Estimates, from a fitted model

Columns: ML-estimated band gap [eV]; ML-estimated highest phonon frequency [cm⁻¹]
SrSmSeF is 1.1 252
LiLaS2 is 3.1 337
TeS2Br12 is 2.2 409
CsGdBr4 is 5.0 179
K2Zn2.85Cd0.15S4 is 3.6 372
In2.085S2.97As0.03 is 2.1 359
Sr0.95Eu0.05Al2Te4 is 2.1 348
Na2S0.5Se0.5 is 2.3 215
K0.89Na0.11Ag2PS4 is 2.9 539
CuPdPt3O9 is 1.0 674
BaSbPbSe0.89F2.11 is 1.4 290
Cu1.95Zn1.1Sn0.96Se3.96O0.04 is 1.0 275
Al0.4In0.6As0.75Sb0.25 is 1.0 352
KTbP4O12 is 7.5 1232
Li2Cd(SeO3)2 is 4.9 833
Ca3Ga2C3Se3O18 is 5.1 1304
Cs2Al2GeS6 is 3.5 535
CsScSe2 is 2.4 265
K0.97Li0.03Br is 7.1 141
Tl4GeS3 is 1.3 283
CoSO4·N2O is 3.6 1852
Ce3Tl2SF12 is 3.7 533
RbAl(SO3)2 is 6.5 1094
K3In3Hg2Te8 is 1.4 190